Machine-learning estimates, not calculations

[ML-DFT-HSE06] bixbyite In2O3, phosphorus–gallium complex (P_O–Ga_In) (remark: shallow levels aren't counted): transition level above valence band (+5/+3) = 1.31 eV
[surrogate DFT-HSE06] 2H-AlN, zinc–barium complex (Zn_Al–Ba_Al) (remark: shallow levels aren't counted): transition level above valence band (+1/0) = 0.71 eV
[surrogate DFT-HSE06] diamond (C), lithium–potassium complex (Li_i–K_i) (remark: shallow levels aren't counted): transition level above valence band (+1/0) = 3.44 eV
[ML-predicted DFT-HSE06] zinc-blende GaAs [F-43m, cubic], strontium–chlorine complex (Sr_Ga–Cl_As) (remark: shallow levels aren't counted): transition level above valence band (+1/-1) = 1.24 eV
[ML-estimated DFT-HSE06] β-Ga2O3 [C2/m, monoclinic], copper–lanthanum complex (Cu_i–La_Ga) (remark: shallow levels aren't counted): transition level above valence band (+2/+1) = 1.87 eV
[estimated DFT-HSE06] 3C-SiC [F-43m, cubic], nitrogen–beryllium complex (N_C–Be_Si) (remark: shallow levels aren't counted): transition level above valence band (0/-1) = 0.6 eV
[ML-estimated DFT-HSE06] theta-Al2O3, yttrium–oxygen complex (Y_Al–O_Al) (remark: shallow levels aren't counted): transition level above valence band (+1/0) = 2.59 eV
[estimated DFT-HSE06] wurtzite GaN, chromium–copper complex (Cr_i–Cu_Ga) (remark: shallow levels aren't counted): transition level above valence band (+2/+1) = 0.31 eV
[estimated DFT-HSE06] CaF2 [Fm-3m], Mn on Ca's site next to Ti on Ca's site (remark: shallow levels aren't counted): transition level above valence band (+3/+2) = 2.62 eV
[surrogate DFT-HSE06] zinc-blende InP [F-43m, cubic], oxygen–boron complex (O_P–B_In) (remark: shallow levels aren't counted): transition level above valence band (0/-1) = 1.29 eV
[ML-estimated DFT-HSE06] ordered Hf0.5Zr0.5O2 [Pc, monoclinic], tantalum–arsenic complex (Ta_Hf–As_Zr), compositionally ordered alloy (remark: shallow levels aren't counted): transition level above valence band (-3/-4) = 5.34 eV
[ML-predicted DFT-HSE06] cuprite Cu2O, vacancy–carbon complex (V_O–C_Cu) (remark: shallow levels aren't counted): transition level above valence band (0/-1) = 1.7 eV
[ML-DFT-HSE06] diamond-cubic Ge [Fd-3m], Pd on Ge's site next to Te on Ge's site (remark: shallow levels aren't counted): transition level above valence band (+1/0) = 0.17 eV
[ML-DFT-HSE06] bromellite (BeO), Ag on Be's site next to W on Be's site (remark: shallow levels aren't counted): transition level above valence band (-3/-4) = 9.46 eV
[ML-DFT-HSE06] quartz-type GeO2, lanthanum–aluminum complex (La_Ge–Al_Ge) (remark: shallow levels aren't counted): transition level above valence band (-1/-2) = 3.24 eV
[ML-predicted DFT-HSE06] cubic Y2O3, lithium–lithium complex (Li_Y–Li_Y) (remark: shallow levels aren't counted): transition level above valence band (0/-1) = 1.46 eV
[ML-estimated DFT-HSE06] monoclinic ZrO2, nitrogen–calcium complex (N_i–Ca_Zr) (remark: shallow levels aren't counted): transition level above valence band (0/-1) = 2.45 eV
[ML-predicted DFT-HSE06] ceria (CeO2), silicon–magnesium complex (Si_Ce–Mg_Ce) (remark: shallow levels aren't counted): transition level above valence band (+2/+1) = 0.65 eV
[ML-predicted DFT-HSE06] ferroelectric orthorhombic HfO2, chromium–fluorine complex (Cr_i–F_O) (remark: shallow levels aren't counted): transition level above valence band (-2/-3) = 5.5 eV
[ML-estimated DFT-HSE06] Si2N2O [Cmc21, orthorhombic], hydrogen–sodium complex (H_i–Na_Si) (remark: shallow levels aren't counted): transition level above valence band (-1/-2) = 2.36 eV
[surrogate DFT-HSE06] wurtzite ZnO, molybdenum–fluorine complex (Mo_Zn–F_O) (remark: shallow levels aren't counted): transition level above valence band (+4/+3) = 0.51 eV
[estimated DFT-HSE06] rhombohedral perovskite LaAlO3, chromium–carbon complex (Cr_i–C_O) (remark: shallow levels aren't counted): transition level above valence band (+1/0) = 3.07 eV
[estimated DFT-HSE06] rutile TiO2 [P42/mnm, tetragonal], zinc–beryllium complex (Zn_Ti–Be_Ti) (remark: shallow levels aren't counted): transition level above valence band (0/-1) = 0.72 eV
[ML-predicted DFT-HSE06] rutile SnO2, zinc–yttrium complex (Zn_Sn–Y_Sn) (remark: shallow levels aren't counted): transition level above valence band (-2/-3) = 2.11 eV